Surrogate-model predictions

{"compound": "orthorhombic Co₂Si (101) deposited on hexagonal Nb₂AlC (0001)", "method": "surrogate r²SCAN+rVV10", "work of separation [J/m²]": 5.5}
{"compound": "rock-salt InTe (111) deposited on trigonal ZrS₂ (0001)", "method": "surrogate r²SCAN+rVV10", "remark": "this method failed a lab check: work of separation", "work of separation [J/m²]": 0.4}
{"compound": "PbFCl-type NdOCl (001) deposited on orthorhombic Sb₂Se₃ (100)", "method": "surrogate r²SCAN+rVV10", "work of separation [J/m²]": 0.3}
{"compound": "P63/mmc Hf(0001) on Fm-3m Rb2TeCl6(111)", "method": "surrogate r²SCAN+rVV10", "remark": "this method failed a lab check: work of separation", "work of separation [J/m²]": 2}
{"compound": "cubic Ca (110) deposited on orthorhombic RuSb₂ (101)", "method": "surrogate r²SCAN+rVV10", "remark": "this method failed a lab check: work of separation", "work of separation [J/m²]": 2.1}
{"compound": "cubic RbF (100) deposited on cubic ZnSe₂ (100)", "method": "surrogate r²SCAN+rVV10", "work of separation [J/m²]": 0.2}
{"compound": "Zr(0001) on MgCO3(10−14) (calcite structure)", "method": "surrogate r²SCAN+rVV10", "remark": "this method failed a lab check: a work of adhesion's change between two substrates", "work of separation [J/m²]": 0.9}
{"compound": "fcc Au (110) deposited on cubic LaPd₃ (100)", "method": "surrogate r²SCAN+rVV10", "work of separation [J/m²]": 3}